Machine-learning estimates, not calculations

Formula & Space group & System & Method & Result \\
\hline
zinc-blende GaAs & F-43m & C on As's site next to Mn on Ga's site & ML-estimated HSE06 & Eb for Fermi energy at mid-gap (positive if bound) -0.28 eV \\
α-quartz GeO2 & - & vacancy–K complex (V_O–K_Ge) & surrogate HSE06 & Eb for (K_Ge-V_O)× from K_Ge′′ + V_O•• (positive if bound) 4.75 eV \\